Learned estimates of DFT results for materials that may not exist

Crystal & Symmetry & Method & Band gap E$_{g}$ including spin-orbit coupling (r2SCAN) [eV] \\
\hline
Ba$_{15}$Sr$_{3}$Ca$_{2}$Se$_{12}$S$_{8}$ & P1, No. 1 & ML-r2SCAN+SOC & 2.37 \\
PbHfO$_{4}$ & I4$_{1}$/a, No. 88 & ML-r2SCAN+SOC & 1.84 \\
LiAcNH & P4/nmm, No. 129 & ML-r2SCAN+SOC & 0.88 \\
Sr$_{2}$Hf$_{3}$O$_{8}$ & P6$_{3}$mc, No. 186 & ML-r2SCAN+SOC & 4.50 \\
B$_{17}$H$_{16}$O$_{2}$ & P2$_{1}$, No. 4 & ML-r2SCAN+SOC & 3.67 \\
RbTlSbF$_{5}$ & Cmcm, No. 63 & ML-r2SCAN+SOC & 4.44 \\
Li$_{2}$Mo$_{3}$Se$_{3}$S & R-3m, No. 166 & ML-r2SCAN+SOC & 1.19 \\
Sr$_{3}$La$_{4}$O$_{9}$ & R3, No. 146 & ML-r2SCAN+SOC & 3.69 \\